Estimates for ideal, clean interfaces

When CdSe(11-20) [P63mc] on HfZrO4(001) [P-1] [baddeleyite (001)] is calculated with ML-r2SCAN+rVV10, the work of separation W_sep is 0.83 J/m2.
When Im-3m W(100) on Pm-3m HfRu(110) is calculated with ML-r2SCAN+rVV10, the work of separation W_sep is 5.28 J/m2.